Predictions of a model fitted to DFT for known or invented materials (not first-principles results)

W (110) coating on SnO₂ (101) | ML-r²SCAN+rVV10 with HSE06 band edges | n-SBH: -0.28 eV
TiAl (101) coating on MgGa₂O₄ (001) | ML-r²SCAN+rVV10 with HSE06 band edges | n-SBH: 0.79 eV
CuPd (110) coating on CaTiO₃ (100) | ML-r²SCAN+rVV10 with HSE06 band edges | n-SBH: 0.45 eV
Nb (110) coating on Sr-terminated SrSnO₃ (010) | ML-r²SCAN+rVV10 with HSE06 band edges | n-SBH: -0.23 eV
CoAl (110) coating on ZnF₂ (100) | ML-r²SCAN+rVV10 with HSE06 band edges | n-SBH: 1.42 eV
Mo (110) coating on Li₂O (111) | ML-r²SCAN+rVV10 with HSE06 band edges | n-SBH: 4.78 eV
Cr (110) coating on MgSiN₂ (010) | ML-r²SCAN+rVV10 with HSE06 band edges | n-SBH: 2.54 eV
TiN (001) coating on Sr-terminated SrHfO₃ (101) | ML-r²SCAN+rVV10 with HSE06 band edges | n-SBH: 1.23 eV
Sb (0001) coating on Sb₂O₃ (100) | ML-r²SCAN+rVV10 with HSE06 band edges | n-SBH: 1.55 eV
Pd (111) coating on baddeleyite-type HfO₂ (−111) | ML-r²SCAN+rVV10 with HSE06 band edges | n-SBH: 2.62 eV
Cu(111) on Sr-ended SrHfO3(101) (orthorhombic perovskite structure) | ML-r²SCAN+rVV10 with HSE06 band edges | n-SBH: 2.64 eV
Pb(111) on Si3N4(0001) (α-silicon nitride structure) | ML-r²SCAN+rVV10 with HSE06 band edges | n-SBH: 3.95 eV